According to an ML model of the study of adsorption in HSE06+D4 (starting from r2SCAN's structures), a (111) slab of monoclinic Cu6TaMg5 (C2/m) has a N adsorption energy (HSE06+D4) of -1.7 eV.
At the ML-r2SCAN+rVV10 level, non-crystalline BiAs (atomic ratio Bi:As = 71:29) (remark: a learned potential made the glass) shows a formation energy relative to the pure elements of 0.0 eV atom⁻¹.
At the ML-HSE level, orthorhombic Hg2Zn3MgSe6 (Cmmm) shows a high-frequency dielectric constant ε∞ of 6.9.
According to ML-r²SCAN, InSeS glass (atomic ratio In:Se:S = 28:37:35) (remark: a learned potential made the glass) has a total dielectric constant (electronic + ionic) of 16.